ML-r2SCAN meta-GGA predicts that the (10-10) surface of Sr3Ta5Ti2Ni18As12 [P-6m2] has a surface energy σ of 1.26 J/m².
ML-r2SCAN meta-GGA predicts that the (1 1 4) surface of MoRhAl [I4_1md] has a surface energy σ of 2.36 J/m².